These calculated values have been blurred a little, so none is exact

zinc-blende CdTe in F-43m, V_Te vacancy beside arsenic on the tellurium site / approximate HSE06 / binding energy (positive if they attract) (between neutral defects) 1.11 eV
zinc-blende InP, Be at a site normally held by In immediately neighbouring the Cd-on-In substitution / approximate HSE06 (remark: the host may rearrange around Be_In–Cd_In(0)) / binding energy of the pair in charge state 0 0.88 eV
cubic GaAs, B_Ga-Te_As pair / approximate HSE06 / complex binding energy with E_F at the valence band's top 0.13 eV
CaF2 in Fm-3m, O_F-F_i pair / approximate HSE06 / equilibrium binding energy at mid-gap -0.25 eV
MgO in Fm-3m, Sc_Mg-Ti_Mg pair / approximate HSE06 / binding energy (positive if they attract) (Fermi level at the valence band's top) -0.89 eV
α-quartz SiO2, Ga_Si-Cu_i pair / approximate HSE06 / binding energy of the neutral pair 6.38 eV
4H-SiC, As at a site normally held by Si directly beside the Si vacancy / approximate HSE06 (remark: As_Si–v_Si(0) can rearrange into a lower defect; As_Si–v_Si can rearrange into a lower defect; v_Si can rearrange into a lower defect) / binding energy (positive if they attract) (Fermi level at mid-gap) 0.53 eV
α-Al2O3, first-neighbour pair formed by Mg at a site normally held by Al and Ge occupying one Al site / approximate HSE06 (remark: some electrons of Ge_Al–Mg_Al(-4) may be the host's own; some electrons of Ge_Al(-3) may be the host's own) / binding energy (positive if they attract) (Ge_Al(-3) + Mg_Al(-1) → Ge_Al–Mg_Al(-4)) -0.77 eV